Rough figures, taken from calculations and perturbed at random.

At the approximate r²SCAN+rVV10 with HSE06 band edges level, the valence band offset (film relative to the substrate) for γ-Bi2MoO6(100)/cubic BaO(100) is about -1.0 eV.
Applied to P4/nmm SnO(001) on I-42d ZnGeP2(100), approximate r²SCAN+rVV10 with HSE06 band edges gives the valence band offset (film relative to the substrate) as -0.18 eV.
When Pnma Sb2Se3(100) on Pbam Bi2Al4O9(010) is treated with approximate r²SCAN+rVV10 with HSE06 band edges, the valence band offset (film relative to the substrate) is about 1.44 eV.
For the valence band offset (film relative to the substrate) of orthorhombic Si2N2O(110)/cubic ZnS(110), approximate r²SCAN+rVV10 with HSE06 band edges yields -0.7 eV.
Going by approximate r²SCAN+rVV10 with HSE06 band edges, the valence band offset (film relative to the substrate) for P-AuBr(001)/tetragonal GeO2(100) should be about 3.43 eV.
With the approximate r²SCAN+rVV10 with HSE06 band edges functional, the valence band offset (film relative to the substrate) for F-43m GaP(100) on Pm-3m PbTiO3(100) works out to about 0.86 eV.
